# Neural-network predictions for real and hypothetical materials (not simulated directly)

Q: What does ML-HSE06 give for C4H8Cl3GaO (P21/m)?
A: The estimated energy gap is 6.61 eV.

Task: estimate the ML-r²SCAN+rVV10 result for In3SbAsP (#121).
Answer: heat of formation -0.28 eV/atom

Q: What does ML-RPBE give for the Zn8FeGa3O9N3(1 0 1) surface (#1)?
A: The H adsorption energy (RPBE) is -0.45 eV.

Task: estimate the ML-RPBE result for the LiNiB(1 1 1) surface (#70).
Answer: N adsorption energy (RPBE) -0.69 eV

Q: What does ML-r²SCAN+rVV10 give for bilayer MoCdSO6 (remark: this method failed a lab check)?
A: The work of separation W_sep is 0.452 J/m2.

Task: estimate the ML-r²SCAN+U result for BaAl2O4 (#59).
Answer: shear modulus 54 GPa

Task: estimate the ML-r²SCAN+rVV10 result for the ordered Al2Bi2Se3.75S1.25(1 1 3) surface (#38).
Answer: surface energy 0.46 J/m2

Q: What does ML-r²SCAN give for a Zr5Si3/InP(110) stack?
A: The areal energy density of the interface is -0.07 J/m2.

Q: What does ML-r²SCAN give for the CoSe2(0 1 0) surface (#60)?
A: The surface energy is 0.57 J/m2.

Task: estimate the ML-HSE06 result for Fe_In in InAlTe3 (#9) (remark: further charges may be stable).
Answer: transition level ε(-1/0) measured from the VBM 0.34 eV

Task: estimate the ML-r²SCAN with HSE06's shift result for glassy Sn45Ge4S51 (remark: a learned potential made the glass; this method failed a lab check).
Answer: estimated optical band gap Eg from the Tauc plot 0.96 eV

Q: What does ML-r²SCAN give for Au as a dilute alloying solute in Pt (#194)?
A: The solution energy relative to the elemental solute is 0.23 eV.

Q: What does ML-r²SCAN give for glassy Sb17Ag40Te43 (remark: a learned potential made the glass)?
A: The dielectric constant κ (static) is 29.9.

Task: estimate the ML-r²SCAN result for Y2Al6Ge3 (#189).
Answer: orientation-averaged linear expansion coefficient α(300 K) 15.4 ppm/°C

Task: estimate the ML-r²SCAN result for Ca2SeF5 (#12).
Answer: effective mass of a hole (m*h) 4.7 mₑ

Task: estimate the ML-HSE06+SOC result for InAs/In0.625Al0.375P on InAs(001) (remark: this method failed a lab check).
Answer: conduction-band edge of In0.625Al0.375P above that of InAs 0.88 eV

Task: estimate the ML-RPBE result for the Pd2Ga5Zr(1 1 0) surface (#139).
Answer: RPBE-calculated adsorption energy E_ads for OH -0.50 eV

Task: estimate the ML-r²SCAN with HSE06 band edges result for S on F's site in Ba2InO3F (P4/nmm) (in the growth that favours it most) (remark: further charges may be stable).
Answer: defect formation energy at mid-gap 0.76 eV

Q: What does ML-r²SCAN+rVV10 give for Li2AlSb (F-43m)?
A: The bulk modulus is 41.9 GPa.

Task: estimate the ML-r²SCAN result for amorphous Te38Al37Si25 oxynitride with 24% N (remark: a learned potential made the glass).
Answer: dielectric constant κ (static) 11.1

Task: estimate the ML-r²SCAN+rVV10 with HSE06 band edges result for SiO2(101) [P41212] on a Cu2O(111) [Pn-3m] substrate.
Answer: valence-band edge of SiO2 above that of Cu2O -3.38 eV

Q: What does ML-r²SCAN give for CdGaAsSe (#156)?
A: The average LTC at 300 K excluding isotope scattering, from r2SCAN Boltzmann transport calculations is 9.2 W/m-K.

Task: estimate the ML-r²SCAN result for CuTaO3F (P-1).
Answer: effective mass of a hole (m*h) 14.3 mₑ

Q: What does ML-r²SCAN+rVV10 with HSE06 band edges give for AlP(110) [F-43m] on a CuAlTe2(110) [I-42d] substrate?
A: The valence-band edge of AlP above that of CuAlTe2 is -0.89 eV.